Estimated by a model fitted to DFT

R-3 MgTiO3(0001) on Pnma BaI2(001) by surrogate r2SCAN+rVV10 -> W_sep 0.7 J m⁻²
yttrium oxyfluoride (0001) covered by nickel ditelluride (0001) by surrogate r2SCAN+rVV10 (remark: this method failed a lab check: work of separation) -> W_sep 0.3 J m⁻²
Fd-3m YIr2(110) on F-43m InP(110) by surrogate r2SCAN+rVV10 (remark: this method failed a lab check: work of separation) -> W_sep 2.6 J m⁻²
cadmium bromide (0001) [4H polytype] covered by YAg(110) by surrogate r2SCAN+rVV10 (remark: this method failed a lab check: work of separation) -> W_sep 1 J m⁻²
gallium phosphide (110) covered by barium telluride (100) by surrogate r2SCAN+rVV10 -> W_sep 0.4 J m⁻²
V2GaC(0001) covered by copper(111) by surrogate r2SCAN+rVV10 -> W_sep 4.3 J m⁻²
aluminum phosphide (111)B covered by yttrium niobate (22-1) by surrogate r2SCAN+rVV10 -> W_sep 1.3 J m⁻²
orthorhombic perovskite-structured lanthanum scandate (010)–nickel(001) interface by surrogate r2SCAN+rVV10 (remark: this method failed a lab check: a work of adhesion's change between two substrates) -> W_sep 1.7 J m⁻²